Estimates, from a fitted model

For each compound: ML-estimated fundamental gap [electron volts]; ML-estimated atomic volume Ω [Å³]; ML-estimated Debye temperature θ_D [kelvins]
Cd3Ga5Ag2Br3O10 = 3.0, 16.4, 260
AlN5Si3 (P212121) = 5.7, 10.5, 958
Ho0.66Er1.34O2CH2 = 3.2, 11.2, 368
Li0.6Ag0.4GaSe2 = 2.4, 24, 232
Na2In2SnS6 = 2.6, 26, 200
Gd0.9Ho0.1CoH2.968 (Pnma) = 1.3, 9.6, 436
ZnW0.48Mo0.52O4 = 3.5, 12.7, 346
Ga2Se2ZnS2 = 3.0, 22, 288